Estimates, from a fitted model

The ML-estimated photoemission threshold of TeH$_{5}$PbC$_{2}$N$_{6}$Cl equals 6.69 electron volts.
ML-estimated ionization energy of Bi2Te2S0.97O0.03 is 5.3 eV at RT.